Formula	Symmetry	System	Functional	Remark	Result
CsSn	P-43n, #218	-	ML-r²SCAN	-	me* 1.03 m0
Ga3Br2O2F11	C2/c	(010) surface	ML-r²SCAN	-	surface energy 0.37 J/m²
La12B2P4S3O3	P3m1, #156	-	ML-r²SCAN+rVV10	-	bulk modulus B0 85 GPa
Na5B6C2N4	P-3, #147	-	ML-r²SCAN+rVV10	-	bulk modulus B0 87 GPa
Fe2O3	Pbcn	(001) surface, from the bulk band edges	ML-HSE	-	ionization potential (IP) 7.58 eV
a-Si0.53Y0.47O0.69N0.72	-	-	ML-r²SCAN with HSE06's shift	a learned potential made the glass; this method failed a lab check	estimated Tauc band gap 4.21 eV
Sr0.5Pb0.5Zr0.25Ti0.75O3/Ba0.5Sr0.5Sn0.75Ge0.25O3 on KTaO3(001)	-	-	an ML model of a dielectric-dependent hybrid with spin–orbit coupling	this method failed a lab check	conduction-band edge of Ba0.5Sr0.5Sn0.75Ge0.25O3 above that of Sr0.5Pb0.5Zr0.25Ti0.75O3 -0.68 eV
Er(SO3)F	P21/c, #14	-	ML-r²SCAN	-	me* 2.11 m0